1. HBiSCl2 in Cmcm, orthorhombic: ML-DFT (r2SCAN) hole mass 0.91 m_e
2. KGe3As3 in Fddd, orthorhombic: ML-DFT (r2SCAN) hole mass 0.78 m_e
3. Ag2MgSiTe3Se in Cm, monoclinic: ML-r2SCAN+rVV10 hole mass 0.58 m_e
4. Ta2S9 in C2/c, monoclinic: ML-r2SCAN+rVV10 hole mass 2.83 m_e
5. C4H9NO3 in P212121, orthorhombic: ML-r2SCAN+rVV10 hole mass 9.2 m_e
6. C4H10P2O10Zn in C2/c: ML-r2SCAN+rVV10 hole mass 8.5 m_e
7. RaMg2NiSe4 in Cmcm: ML-r2SCAN+rVV10 hole mass 1.40 m_e
8. LiGa5Se8 in P3121, trigonal: ML-DFT (r2SCAN) hole mass 1.51 m_e